Surrogate-model predictions

| Formula | Symmetry | System | Functional | Remark | Result |
|---|---|---|---|---|---|
| A-lanthanum sesquioxide | - | K–Fe defect pair (K_La–Fe_i) | ML-hybrid DFT (HSE06) | shallow levels aren't counted | trap level E_t − E_v (0/−) 2.81 eV |
| 4H-carborundum | P63mc | F–Pd defect pair (F_C–Pd_Si) | ML-estimated hybrid DFT (HSE06) | shallow levels aren't counted | trap level E_t − E_v (0/−) 2.23 eV |
| HfSiO4 | I41/amd | Cd on Hf's site next to F on O's site | surrogate hybrid DFT (HSE06) | - | E_bind for (Cd_Hf-F_O) (q = -3) formed from Cd_Hf (q = -2) + F_O (q = -1) (positive means attraction) -0.17 eV |
| diamond cubic Si | Fd-3m | Sb on Si's site next to Se on Si's site | estimated hybrid DFT (HSE06) | shallow levels aren't counted | trap level E_t − E_v (2+/+) 0.02 eV |
| bixbyite diindium trioxide | Ia-3 | V_O-mediated C_O diffusion, neutral | surrogate DFT (r2SCAN) | - | migration barrier 1.96 eV |
| zinc-blende indium monophosphide | F-43m | interstitial Au diffusion, +1 charge state | ML-predicted hybrid DFT (HSE06) | - | migration barrier 0.69 eV |
| wurtzite aluminium nitride | P63mc | In–Be defect pair (In_Al–Be_i) | ML-predicted hybrid DFT (HSE06) | shallow levels aren't counted | trap level E_t − E_v (2+/0) 3.74 eV |
| tungstenite (tungsten(IV) sulfide) | P63/mmc | Mn–Ta defect pair (Mn_W–Ta_W) | ML-estimated hybrid DFT (HSE06) | - | E_bind for (Mn_W-Ta_W) (q = 0) formed from Mn_W (q = +1) + Ta_W (q = -1) (positive means attraction) 0.42 eV |
| monoclinic zirconium(IV) oxide | P21/c | interstitial Ti diffusion, +3 charge state | ML-hybrid DFT (HSE06) | - | migration barrier 2.37 eV |
| beta-gallium sesquioxide | - | Be–Na defect pair (Be_Ga–Na_Ga) | ML-estimated hybrid DFT (HSE06) | shallow levels aren't counted | trap level E_t − E_v (−/2−) 1.89 eV |
| cubic Sc2O3 | Ia-3 | F on O's site next to interstitial Na | estimated hybrid DFT (HSE06) | - | E_bind for (F_O-Na_i) (q = 0) formed from F_O (q = -1) + Na_i (q = +1) (positive means attraction) 0.73 eV |
| α-quartz SiO2 | P3221 | interstitial H next to interstitial Na | ML-hybrid DFT (HSE06) | - | E_bind for Fermi energy at mid-gap (positive means attraction) -0.71 eV |
| monoclinic HfO2 | P21/c | Na on Hf's site next to interstitial Cu | ML-hybrid DFT (HSE06) | - | E_bind for (Na_Hf-Cu_i) (q = +1) formed from Na_Hf (q = -1) + Cu_i (q = +2) (positive means attraction) 1.24 eV |
| theta-aluminum(III) oxide | C2/m | Ga–N defect pair (Ga_Al–N_O) | estimated hybrid DFT (HSE06) | - | E_bind for (Ga_Al-N_O) (q = +3) formed from Ga_Al (q = 0) + N_O (q = +3) (positive means attraction) -0.11 eV |
| bulk 2H-moly disulfide | P63/mmc | interstitial O diffusion, neutral | ML-estimated DFT (r2SCAN) | - | migration barrier 1.5 eV |
| wurtzite zinc monoxide | P63mc | interstitial Ni diffusion, neutral | ML-predicted DFT (r2SCAN) | - | migration barrier 0.72 eV |
| wurtzite GaN | P63mc | Fe on Ga's site next to interstitial Ni | ML-hybrid DFT (HSE06) | - | E_bind for (Fe_Ga-Ni_i) (q = +2) formed from Fe_Ga (q = 0) + Ni_i (q = +2) (positive means attraction) 0.17 eV |
| zinc-blende gallium monoarsenide | F-43m | As–Li defect pair (As_Ga–Li_i) | surrogate hybrid DFT (HSE06) | - | E_bind for (As_Ga-Li_i) (q = +2) formed from As_Ga (q = +1) + Li_i (q = +1) (positive means attraction) -0.3 eV |
| 3C-gallium monophosphide | - | C–Nb defect pair (C_P–Nb_Ga) | ML-predicted hybrid DFT (HSE06) | shallow levels aren't counted | trap level E_t − E_v (0/−) 1.56 eV |
| diamond (carbon) | - | Si–C defect pair (Si_C–C_i) | ML-estimated hybrid DFT (HSE06) | shallow levels aren't counted | trap level E_t − E_v (0/−) 3.33 eV |
| indium gallium zinc oxide (InGaZnO4) | P2/m | La–Zr defect pair (La_Ga–Zr_Ga), alloy in an ordered configuration | ML-estimated hybrid DFT (HSE06) | - | E_bind for neutral defects (positive means attraction) 0.19 eV |
| rhombohedral lithium metatantalate | R3c | interstitial As diffusion, +1 charge state | ML-estimated DFT (r2SCAN) | - | migration barrier 1.11 eV |
| hafnium zirconate (HfZrO4) | Pc | Al–Si defect pair (Al_Zr–Si_Zr), alloy in an ordered configuration | estimated hybrid DFT (HSE06) | shallow levels aren't counted | trap level E_t − E_v (−/3−) 5.23 eV |
| cuprite red copper oxide | - | Br–Hf defect pair (Br_O–Hf_Cu) | estimated hybrid DFT (HSE06) | - | E_bind for Fermi energy at the conduction band edge (positive means attraction) 0.46 eV |
| cassiterite (tin(IV) oxide) | - | Nb–P defect pair (Nb_Sn–P_Sn) | surrogate hybrid DFT (HSE06) | - | E_bind for (Nb_Sn-P_Sn) (q = +2) formed from Nb_Sn (q = +1) + P_Sn (q = +1) (positive means attraction) -0.04 eV |
| magnesium monoxide (MgO) | Fm-3m | Ge–N defect pair (Ge_Mg–N_i) | ML-estimated hybrid DFT (HSE06) | - | E_bind for (Ge_Mg-N_i) (q = +1) formed from Ge_Mg (q = +2) + N_i (q = -1) (positive means attraction) 1.87 eV |
| diamond-cubic Ge | Fd-3m | Co on Ge's site next to In on Ge's site | surrogate hybrid DFT (HSE06) | - | E_bind for (Co_Ge-In_Ge) (q = 0) formed from Co_Ge (q = 0) + In_Ge (q = -1) + h⁺ (positive means attraction) 0.37 eV |
| h-BN | P63/mmc | Cu on B's site next to S on N's site | estimated hybrid DFT (HSE06) | - | E_bind for (Cu_B-S_N) (q = 0) formed from Cu_B (q = -1) + S_N (q = +1) (positive means attraction) 2.34 eV |
| cubic zinc monosulfide | - | Na–Li defect pair (Na_Zn–Li_i) | ML-predicted hybrid DFT (HSE06) | - | E_bind for neutral defects (positive means attraction) 4.01 eV |
| tetragonal germanium(IV) oxide | - | Mg–Zr defect pair (Mg_Ge–Zr_Ge) | estimated hybrid DFT (HSE06) | - | E_bind for neutral defects (positive means attraction) 0.38 eV |
| zinc-blende aluminium arsenide | F-43m | V_Al-mediated Cd_Al diffusion, -4 charge state | ML-predicted DFT (r2SCAN) | - | migration barrier 1.82 eV |
| wurtzite beryllium monoxide | P63mc | interstitial Ti diffusion, neutral | surrogate DFT (r2SCAN) | - | migration barrier 1.33 eV |